These calculated values have been blurred a little, so none is exact

Formula & Space group & Case & Method & Remark & Result \\
\hline
zinc-blende GaSb & - & one Zn atom in place of a host Ga atom immediately neighbouring the Sb vacancy & approximate HSE06 & v_Sb can rearrange into a lower defect & charge-neutral pair binding energy 1.73 eV \\
4H-SiC & P63mc & vacancy of Si next to a vacancy of Si & approximate HSE06 & v_Si–v_Si(0) can rearrange into a lower defect; v_Si can rearrange into a lower defect & association energy for v_Si(0) + v_Si(0) → v_Si–v_Si(0) 1.03 eV \\
wurtzite GaN & - & F on N's site next to Li on Ga's site & approximate HSE06 & - & binding energy with pair and constituents neutral 6.36 eV \\
bixbyite In2O3 & - & C occupying one O site and Ge at a site normally held by In on neighbouring sites & approximate HSE06 & - & energy released by the reaction C_O(+2) + Ge_In(+1) → C_O–Ge_In(+3) 1.03 eV \\
monoclinic HfO2 & - & Sc on Hf's site next to Si on Hf's site & approximate HSE06 & - & binding energy in the neutral charge state 0.77 eV \\
monoclinic ZrO2 & P21/c & one Ti atom in place of a host Zr atom directly beside Y occupying one Zr site & approximate HSE06 & - & fixed-charge binding energy (q = -2) 0.29 eV \\
silicon & - & one N atom in an interstitial position with Ge at a site normally held by Si as its nearest neighbour & approximate HSE06 & - & neutral binding energy 0.25 eV \\
α-Al2O3 & - & nearest-neighbor pair of La on the Al site and C at an Al site & approximate HSE06 & C_Al–La_Al(-5) can rearrange into a lower defect; C_Al–La_Al(-5) has rearranged away from the named sites; the host may rearrange around C_Al–La_Al(-5); C_Al–La_Al(-5) may not be converged; the host may rearrange around C_Al(-3) & binding energy associated with C_Al(-3) + La_Al(0) + 2 e⁻ → C_Al–La_Al(-5) 3.79 eV \\
zircon-type HfSiO4 & - & nearest-neighbor pair of the oxygen vacancy and a titanium atom occupying a hafnium site & approximate HSE06 & - & energy released by the reaction Ti_Hf(-1) + v_O(0) → Ti_Hf–v_O(-1) 0.35 eV \\
rutile SnO2 & P42/mnm & tin vacancy beside niobium in place of one tin atom & approximate HSE06 & Nb_Sn–v_Sn(+1) can rearrange into a lower defect; the host may rearrange around Nb_Sn–v_Sn(+1); Nb_Sn–v_Sn can rearrange into a lower defect; v_Sn(0) can rearrange into a lower defect; the host may rearrange around v_Sn(0); v_Sn can rearrange into a lower defect & binding energy (Fermi level at the valence band's top) 1.79 eV \\
Hf0.5Zr0.5O2 in hafnia's polar orthorhombic form, with Hf and Zr in alternate (001) planes & - & complex of substitutional Ga on the Hf sublattice and substitutional Y on the Hf sublattice & approximate HSE06 & the host may rearrange around Ga_Hf–Y_Hf(0) & charge-neutral pair binding energy 0.6 eV \\
quartz (SiO2) & P3221 & nearest-neighbor pair of magnesium replacing a silicon atom and a C_O substitution & approximate HSE06 & C_O–Mg_Si(+2) has rearranged away from the named sites; C_O–Mg_Si(+2) may not be converged; the host may rearrange around Mg_Si(0) & binding energy (attraction positive) for C_O(+2) + Mg_Si(0) → C_O–Mg_Si(+2) 8.43 eV \\
zinc-blende GaAs & F-43m & Cu_Ga-Te_As complex & approximate HSE06 & - & binding energy with pair and constituents neutral 1.78 eV \\
h-BN & - & B_N-Mg_B pair & approximate HSE06 & B_N(+1) may not be converged & fixed-charge binding energy (q = +2) 6.48 eV \\
beta-Ga2O3 & C2/m & complex of a zirconium atom occupying a gallium site and a hydrogen interstitial & approximate HSE06 & - & binding energy (positive if they attract) (Zr_Ga(+1) + H_i(+1) + 2 e⁻ → Zr_Ga–H_i(0)) 0.35 eV \\